These calculated values have been blurred a little, so none is exact

1. h-BN, B_N-V_N complex: approximate HSE06 (remark: B_N–v_N(-1) has rearranged away from the named sites) 0/-1 level, VBM-referenced 3.74 eV
2. β-Ga2O3, extra, interstitial oxygen atom beside fluorine in place of one oxygen atom: approximate HSE06 (remark: the host may rearrange around F_O–O_i(+1); F_O–O_i(-1) has rearranged away from the named sites) +1/-1 charge-state transition energy above the VBM 1.48 eV
3. rhombohedral LaAlO3, Hf replacing an Al atom beside Ca on the La site: approximate HSE06 energy of the +1/0 transition above the valence band top -0.11 eV
4. diamond, B on C's site next to Be on C's site: approximate HSE06 0/-1 charge-state transition energy above the VBM 1.05 eV